Neural-network predictions for possibly hypothetical materials (not calculations):

Task: estimate the ML-r2SCAN result for a PtAl2 contact to O-terminated diamond(001).
Answer: interface energy -3.6 J/m²

Q: What does ML-r2SCAN give for a (110)-oriented YTaGaB5Ir4 surface (P4/mcc)?
A: The work function is 4.1 eV.

Q: What does ML-r2SCAN give for betaII-VLi3O4?
A: The electronic permittivity is 3.1.

Task: estimate the ML-r2SCAN result for FeAlSi2 (Cmcm).
Answer: bulk modulus 157 GPa

Q: What does ML-HSE06 give for NbInCoSe3 (Pmm2)?
A: The predicted band gap is 0.0 eV.

Task: estimate the ML-r²SCAN+rVV10 result for orthorhombic Si2CN4(100) with a trigonal SiO2(01-11) overlayer (remark: this method failed a lab check).
Answer: work of separation 2.3 J/m²

Task: estimate the ML-r2SCAN result for ErAu on Ge(110).
Answer: interface energy 0.0 J/m²

Task: estimate the ML-r²SCAN+rVV10 with HSE06 band edges result for a H interstitial defect in InSb2S4Cl (C2/m) (under the most favorable growth conditions for the defect) (remark: further charges may be stable).
Answer: formation energy with Fermi level in mid gap 0.9 eV

Task: estimate the ML model of the study of adsorption in HSE06 (starting from r²SCAN's structures) result for a (001)-oriented Sc2O surface (C2/m).
Answer: adsorption energy of H by HSE06 -1.3 eV

Task: estimate the ML-r2SCAN result for Hf4Cr3Na2Ge3O24 (P1).
Answer: static dielectric constant 11

Q: What does ML-HSE06 + SOC give for the In0.1875Ga0.8125As0.1875P0.8125–Ge0.5625Si0.4375 heterointerface on GaAs(110) (remark: this method failed a lab check)?
A: The hole barrier from the first layer into the second is -0.6 eV.

Q: What does ML-r2SCAN give for melilite-type ZnSr2Ge2O7?
A: The formation energy is -2.4 eV/atom.